{"formula": "barium orthogermanate", "sg": "I41/acd", "xc": "ML-r2SCAN meta-GGA", "energy offset of the second conduction band from the first [eV]": 0.57}
{"formula": "K3TeO4F", "sg": "P-43m", "xc": "ML-r2SCAN meta-GGA", "energy offset of the second conduction band from the first [eV]": 2.54}